Every entry in this file is a machine-learned estimate of what the listed functional would return, not a calculated or measured result. Some random noise has been added.

The value we adopt for the ML-predicted HSE06 neutral-pair binding energy (positive when the pair is more stable than its separate neutral parts) of La on the Ge sublattice immediately neighbouring the Zn-on-Si substitution in SiGe, ordered as zinc blende (the real alloy is random) is about 1.5 eV.
The predicted binding energy (drop in energy from two distant neutral defects to one neutral pair) for the 1NN complex of Sb at a site normally held by Si with Zn at a site normally held by Si in SiGe, using ML-predicted HSE06, is 1.26 eV.
The short answer is that the ML-predicted HSE06 interstitial trapping energy for interstitial Zn attached to the NV complex in silicon (remark: all defects neutral) is 4.8 eV.
With the ML-predicted HSE06 functional, the pair dissociation energy (energy needed to split the neutral pair into isolated neutral defects) for one Hf atom in an interstitial position adjacent to a single Fe atom replacing Ge in germanium works out to 2.5 eV.
Entry for the nearest-neighbour configuration of an extra W atom between lattice sites and the Sc_i defect in SiGe (F-43m) (remark: all defects neutral): ML-predicted HSE06 defect-pair binding energy = about 0.77 eV.
Result for As on a host lattice site next to Sn on the Ge sublattice in germanium, ML-predicted HSE06 level, neutral-pair binding energy (positive when the pair is more stable than its separate neutral parts): about 0.3 eV.
Checked the ML-predicted HSE06 complex binding energy (sum of the two neutral formation energies minus that of the neutral pair) for a complex of the Al_Si substitutional defect and B substituting for Si at nearest-neighbour separation in Si and got about 0.0 eV.
Note that the ML-predicted HSE06 binding energy for the 1NN complex of the Ge monovacancy with the As-on-Si substitution in SiGe, ordered as zinc blende (the real alloy is random) (remark: all defects neutral) is about 1.8 eV.
In this work, the pairing energy (isolated neutral defects minus neutral pair, positive if bound) for the Br_Ge substitutional defect next to the Co_i defect in germanium at the ML-predicted HSE06 level is 1.6 eV.
With the ML-predicted HSE06 functional, the pair binding strength (energy by which the neutral pair lies below its separate neutral constituents) for SiGe containing W occupying one Si site and an interstitial Ta atom as nearest neighbours works out to 2.47 eV.
Within ML-predicted HSE06, the binding energy (energy released when two neutral defects form a neutral pair) for the O interstitial immediately neighbouring interstitial Pd in silicon comes to 0.4 eV.
The total binding energy (energy released on assembling the neutral cluster from isolated neutral defects) obtained with ML-predicted HSE06 for a cluster of two C and two Zn substituted next to a vacancy in silicon is 4.27 eV.
Entry for an extra Ru atom between lattice sites held at a monovacancy with one Si substituted in its first shell in germanium: ML-predicted HSE06 incremental binding energy (separate cluster and interstitial minus the combined complex, all neutral) = 4.5 eV.
According to ML-predicted HSE06, the defect-defect binding energy for one Cr atom in an interstitial position as a nearest neighbour of Sn at a site normally held by Ge in germanium (remark: all defects neutral) equals 0.1 eV.
ML-predicted HSE06 pair binding energy (energy of the isolated neutral defects minus that of the neutral pair) for one Pd atom in place of a host Si atom adjacent to Sb occupying one Ge site in SiGe (F-43m): 1.5 eV.
In the case of the F interstitial in the first coordination shell of Sr at a site normally held by Si in SiGe (F-43m), the defect binding energy (pair and separate parts all uncharged, positive means bound) from ML-predicted HSE06 is 1.6 eV.
